These calculated values have been blurred a little, so none is exact

crystal & space group & system & functional & remark & result \\
\hline
α-quartz SiO2 & P3221 & interstitial F as a nearest neighbour of an interstitial F atom & approximate HSE06 & F_i can rearrange into a lower defect & pair binding energy for a Fermi level at mid-gap -0.26 eV \\
Hf0.5Zr0.5O2 in hafnia's polar orthorhombic form, with Hf and Zr in alternate (001) planes & - & C on O's site next to C on O's site & approximate HSE06 & a level of C_O–C_O may be missing & stabilization energy of the pair in C_O(+2) + C_O(+2) → C_O–C_O(+4) 3.87 eV \\